Rough figures, taken from calculations and perturbed at random

{"formula": "β-gallium sesquioxide", "case": "Ca dopant on a Ga site neighboring a Zn dopant on a Ga site", "xc": "approximate HSE", "remark": "the host may rearrange around Ca_Ga–Zn_Ga(+1)", "E_bind (Fermi level at the host's own trapped hole's level, positive if bound) [eV]": -0.05}
{"formula": "bulk 2H-moly disulfide", "sg": "P63/mmc, no. 194", "case": "diffusion of interstitial Na, singly positive", "xc": "approximate r²SCAN", "remark": "r2SCAN's barrier changed by -0.16 eV from the smaller supercell to the larger, so it may not be converged in the cell's size", "E_mig within the (0 0 1) plane [eV]": 0.76}
{"formula": "ordered Hf0.5Zr0.5O2", "sg": "Pc, no. 7", "case": "F dopant on an O site neighboring a H interstitial, chemically ordered alloy", "xc": "approximate HSE", "E_bind (F_O^+ + H_i^- ⇌ (F_O-H_i)^0, positive if bound) [eV]": 0.22}
{"formula": "gallium mononitride", "case": "C dopant on a Ga site neighboring a Fe dopant on a Ga site", "xc": "approximate HSE", "charge-state transition level (2+/+) referenced to the VBM [eV]": -0.08}
{"formula": "m-zirconium(IV) oxide", "case": "Ge dopant on a Zr site neighboring a F interstitial", "xc": "approximate HSE", "remark": "Ge_Zr–F_i can rearrange into a lower defect; F_i can rearrange into a lower defect", "E_bind (Ge_Zr^0 + F_i^- ⇌ (Ge_Zr-F_i)^-, positive if bound) [eV]": -0.03}
{"formula": "SiC", "sg": "P63mc", "case": "B migration by the vacancy mechanism, 4H, on Si's site, paired with a vacancy of Si, charge -2, unpaired electrons: 3", "xc": "approximate r²SCAN", "E_mig within the (0 0 1) plane [eV]": 3.45}
{"formula": "zinc-blende boron nitride", "sg": "F-43m, no. 216", "case": "B-vacancy-assisted migration of B-site Si, doubly negative", "xc": "approximate HSE", "migration barrier in all three dimensions [eV]": 3.72}
{"formula": "WSe2", "sg": "P63/mmc", "case": "Ar migration by the interstitial mechanism, bulk 2H, charge 0", "xc": "approximate r²SCAN", "remark": "r2SCAN's barrier changed by -0.32 eV from the smaller supercell to the larger, so it may not be converged in the cell's size", "E_mig within the (0 0 1) plane [eV]": 1.51}